Machine-learning estimates, not calculations

According to ML-predicted HSE06, O on C's site next to interstitial Na in 4H-SiC (P63mc) (remark: shallow levels aren't counted) has a transition level above valence band (+3/+2) of 1.14 eV. At the estimated r²SCAN level, vacancy-mediated Mn diffusion on the C sublattice in diamond-cubic C (charge state 0) shows a migration barrier of 7.49 eV. According to ML-estimated HSE06, the K interstitial neighboring Al-site B (K_i–B_Al) in wurtzite AlN (P6_3mc) (remark: shallow levels aren't counted) has a transition level above valence band (+2/+1) of 0.23 eV. According to estimated HSE06, the Cl interstitial neighboring Ga-site Be (Cl_i–Be_Ga) in beta-Ga2O3 (C2/m) has a binding energy (positive if they attract) (Be_Ga(0) + Cl_i(+1) → Be_Ga–Cl_i(+1)) of 1.03 eV. According to surrogate HSE06, Zn-site Si neighboring Zn-site Mg (Si_Zn–Mg_Zn) in zinc-blende TeZn (remark: shallow levels aren't counted) has a transition level above valence band (0/-2) of 2.19 eV. At the surrogate r²SCAN level, interstitial Ga (Ga_i) diffusion in α-quartz O2Si (charge state +1) shows a migration barrier of 0.39 eV. At the ML-estimated HSE06 level, the H interstitial neighboring Zr-site As (H_i–As_Zr) in monoclinic O2Zr shows a binding energy (positive if they attract) (between neutral defects) of 2.94 eV. According to estimated HSE06, the H interstitial neighboring Al-site Zn (H_i–Zn_Al) in theta-Al2O3 has a binding energy (positive if they attract) (Zn_Al(-1) + H_i(+1) → Zn_Al–H_i(0)) of 0.98 eV. At the ML-HSE06 level, interstitial Bi (Bi_i) diffusion in tetragonal O3SrTi (charge state +5) shows a migration barrier of 2.68 eV. At the surrogate HSE06 level, the N interstitial neighboring Zn-site Ag (N_i–Ag_Zn) in GaInO4Zn (P2/m) (an ordered alloy) shows a binding energy (positive if they attract) (Fermi level at mid-gap) of 0.93 eV. According to ML-estimated HSE06, Ga-site Sn neighboring Ga-site P (Sn_Ga–P_Ga) in alpha-GaN has a binding energy (positive if they attract) (P_Ga(0) + Sn_Ga(+1) → P_Ga–Sn_Ga(+1)) of 0.45 eV. According to estimated HSE06, O-site Se neighboring Ti-site Nb (Se_O–Nb_Ti) in anatase O2Ti (remark: shallow levels aren't counted) has a transition level above valence band (+5/+3) of 1.49 eV. According to estimated HSE06, P on O's site next to Se on O's site in wurtzite BeO (P63mc) has a binding energy (positive if they attract) (P_O(+3) + Se_O(+1) → P_O–Se_O(+4)) of 0.32 eV. According to ML-estimated HSE06, W-site P neighboring W-site Hf (P_W–Hf_W) in 2H-S2W (remark: shallow levels aren't counted) has a transition level below conduction band (-2/-3) of 0.29 eV. At the ML-HSE06 level, substitutional O neighboring substitutional C (O_Ge–C_Ge) in Ge-I (remark: shallow levels aren't counted) shows a transition level above valence band (0/-1) of 0.63 eV. At the ML-r²SCAN level, interstitial I (I_i) diffusion in α-quartz GeO2 (charge state +3) shows a migration barrier of 1.01 eV. According to surrogate r²SCAN, N migration by the interstitial mechanism in HfO2 (P21/c) (monoclinic, charge +3) has a migration barrier of 1.9 eV. According to ML-predicted HSE06, the Cu interstitial neighboring the Be interstitial (Cu_i–Be_i) in diamond cubic Si (Fd-3m) has a binding energy (positive if they attract) (Be_i(0) + Cu_i(0) → Be_i–Cu_i(0)) of 0.65 eV. According to ML-HSE06, Zr-site Li neighboring Hf-site Li (Li_Zr–Li_Hf) in HfO4Zr (Pc) (an ordered alloy) (remark: shallow levels aren't counted) has a transition level above valence band (-1/-2) of 1.38 eV. According to ML-estimated r²SCAN, interstitial W (W_i) diffusion in rhombohedral FOY (charge state +1) has a migration barrier of 1.73 eV. According to surrogate HSE06, a Zn monovacancy neighboring Se-site O (V_Zn–O_Se) in zinc-blende SeZn has a binding energy (positive if they attract) (O_Se(0) + v_Zn(-1) → O_Se–v_Zn(-1)) of 0.47 eV. According to ML-HSE06, the vanadium interstitial neighboring the Fe interstitial in zinc-blende GeSi (F-43m) (an ordered alloy) has a binding energy (positive if they attract) (Fermi level at the conduction band's bottom) of 0.58 eV. According to surrogate HSE06, Si-site Fe neighboring Si-site Al (Fe_Si–Al_Si) in β-N4Si3 (remark: shallow levels aren't counted) has a transition level above valence band (0/-1) of 0.95 eV. At the ML-HSE06 level, a N monovacancy neighboring N-site F (V_N–F_N) in BN (F-43m) shows a binding energy (positive if they attract) (F_N(0) + v_N(-1) → F_N–v_N(-1)) of 1.84 eV.